Working with CuI₂ [#166]? Remember its ML-estimated formation enthalpy per atom is -0.10 eV/atom.